Estimates for ideal, clean interfaces

Formula & Functional & Remark & Work of separation [J m-2] \\
\hline
P63/mmc Ta2AlC(0001) on Fm-3m ScN(100) & surrogate r2SCAN+rVV10 & this method failed a lab check: work of separation & 2.3 \\
bcc Cr(111)/fcc Pb(111) interface & surrogate r2SCAN+rVV10 & - & 2.19 \\
tetragonal TiAl(101)/L12 ScRh$_3$(100) interface & surrogate r2SCAN+rVV10 & - & 5.26 \\
hexagonal Co(10-11)/hexagonal V$_2$AlC(0001) interface & surrogate r2SCAN+rVV10 & - & 5.23 \\
Au(001) coating on YVO$_4$(110) (zircon structure) & surrogate r2SCAN+rVV10 & this method failed a lab check: a work of adhesion's change between two substrates & 0.57 \\
orthorhombic HfSi$_2$(010)/bcc V(100) interface & surrogate r2SCAN+rVV10 & - & 4.74 \\
orthorhombic Nb$_2$B$_3$(010)/cubic AuZn(100) interface & surrogate r2SCAN+rVV10 & - & 4.22 \\
Fm-3m Rh2P(111) on Fm-3m LaMg3(111) & surrogate r2SCAN+rVV10 & - & 3.12 \\
I4/mmm MoSi2(110) on P-3m1 MgI2(0001) & surrogate r2SCAN+rVV10 & this method failed a lab check: work of separation & 0.39 \\
Ag(111) coating on MoO$_3$(100) (molybdite structure) & surrogate r2SCAN+rVV10 & this method failed a lab check: a work of adhesion's change between two substrates & 0.78 \\
orthorhombic Co$_2$Si(001)/cubic ScAl$_3$(110) interface & surrogate r2SCAN+rVV10 & - & 3.48 \\
film of rhombohedral BiI3 (0001) on monoclinic PrCuS2 (001) & surrogate r2SCAN+rVV10 & - & 0.26 \\
α-Pt$_2$Si(101)/hexagonal NbB$_2$(0001) interface & surrogate r2SCAN+rVV10 & - & 4.2 \\
tetragonal TaMoN(001)/cubic Ba$_3$SnO(110) interface & surrogate r2SCAN+rVV10 & - & 0.69 \\
cubic ScB$_{12}$(110)/cubic YH$_2$(110) interface & surrogate r2SCAN+rVV10 & - & 3.43 \\
cubic PdCu$_3$(100)/cubic RuGe(100) interface & surrogate r2SCAN+rVV10 & this method failed a lab check: work of separation & 2.99 \\